Estimates, from a fitted model

# ML-estimated bandgap [electron volts]; ML-estimated Debye characteristic temperature [K]
Ba2Na2Si2O7 (P-3) is 5.8 383
BaCeAgS3 is 2.1 241
Al0.3Bi0.7BrO is 2.9 187
SbIrSe is 1.1 311
RbBiSeS is 1.1 192
ZnP0.9As0.1S3 (C2/m) is 3.1 252
Zn0.84Mn0.16S is 3.5 320
La3InTiS7 is 1.2 268
MnH5NCl2O5 is 3.5 271
Bi2S0.3Se2.7 is 0.42 178
Zn0.76Mn0.24Ga2Se4 is 2.4 250
Gd5S7 is 2.6 287
Si0.7Ge0.3O2 is 7.3 497
Ca0.05Pb0.95F2 is 5.6 217
AgB2CuSe4 is 2.9 268
RbEr2SbS7 is 2.2 218
KVN2 is 1.6 413
Rb4Ag9(BiS3)4 is 1.4 162
PdS0.1O0.9 (P42/mmc) is 0.8 310
Lu2O2.9S0.1 is 5.4 387
BOBiS2 is 1.8 215
CsMnH3 is 2.8 231
Sr3Tm4O9 is 5.6 387
P4Ir is 0.50 483
dithallium triselenide is 1.1 125
Ba2GaGeAsSe6 is 1.9 204
cesium strontium iodide is 5.1 110
Rb2Sn2Bi6Sb2Se15 is 0.59 162
PdSe0.95Te0.05S is 0.76 217
YZn2.97P3O0.03 is 0.8 374
KAs2 is 1.2 185
LiP0.1N0.9O3 is 4.4 421